Neural-network predictions for known or invented materials (not calculations).

formula & space group & system & theory & result \\
\hline
K$_{3}$Au$_{5}$Pb intermetallic & No. 74 & (101) slab & an ML model of the study of adsorption in HSE06 (starting from r²SCAN's structures) & E$_{ads}$(S) from HSE06 -1.1 eV \\
SrLaCu4 & Pmmm & (101) surface & ML-r2SCAN & adsorption energy E$_{ads}$ of H at the r2SCAN level -0.6 eV \\
Ni$_{2}$Al$_{3}$Sn intermetallic & No. 227 & (100) slab & an ML model of the study of adsorption in HSE06+D4 (starting from r²SCAN's structures) & HSE06-D4 adsorption energy of HCOO -2.7 eV \\
cesium niobium sulfide (CsNb$_{3}$S$_{8}$) & No. 62 & (001) slab & ML-r2SCAN & adsorption energy E$_{ads}$ of S at the r2SCAN level 0.6 eV \\
(131)-oriented Ta$_{2}$Si$_{3}$N surface & No. 63 & - & ML-RPBE & hydrogen adsorption energy calculated with the RPBE functional -0.3 eV \\
MgNi4P2 & P42/mnm & (110) surface & ML-RPBE & hydrogen adsorption energy calculated with the RPBE functional -0.5 eV \\
sodium gallium germanide (Na$_{6}$GaGe$_{2}$) & No. 12 & (001) slab & ML-RPBE & oxygen adsorption energy calculated with the RPBE functional -0.5 eV \\
YPd$_{2}$Al intermetallic & No. 62 & (101) slab & ML-r2SCAN & adsorption energy E$_{ads}$ of Cl at the r2SCAN level -2.6 eV \\